# ML estimates for known or invented materials

Calculations on the (101) face of strontium manganese germanide SrMnGe (P4/mmm, no. 123) with ML-r²SCAN yield a work function Φ of 2.89 eV.
With ML-r²SCAN, we obtain for the (10$\bar{1}$3) face of lanthanum bismuth selenide La$_{3}$Bi$_{2}$Se (P$\bar{3}$m1, no. 164) a work function Φ of 3.10 eV.
With ML-r²SCAN, we obtain for the (001) face of molybdenum germanide MoGe$_{4}$ (C2/c, no. 15) a work function Φ of 4.58 eV.
Calculations on the (01$\bar{1}$8) face of zinc monoarsenide (ZnAs) (R$\bar{3}$m, no. 166) with ML-r2SCAN+D4 yield a work function Φ of 4.81 eV.
Calculations on the (211) face of scandium tungsten silicide ScWSi$_{4}$ (P4/mmm, no. 123) with ML-r²SCAN yield a work function Φ of 4.32 eV.
With ML-r²SCAN, we obtain for the (11$\bar{2}$) face of La-Ag-Al compound La$_{3}$AgAl$_{3}$ (C2/m, no. 12) a work function Φ of 3.29 eV.
Calculations on the (100) face of strontium tantalum gallium germanide SrTaGaGe (C2/m, no. 12) with ML-PBEsol yield a work function Φ of 2.98 eV.
Calculations on the (20$\bar{2}$1) face of Fe-Rh compound FeRh$_{3}$ (P6$_{3}$/mmc, no. 194) with ML-r²SCAN yield a work function Φ of 4.84 eV.